Machine-learning estimates, not calculations

The complex formed by interstitial gallium and yttrium at the gallium position in wurtzite GaN was studied in surrogate HSE06 (remark: shallow levels aren't counted), where its transition level above valence band (+3/+1) equals 2.32 eV.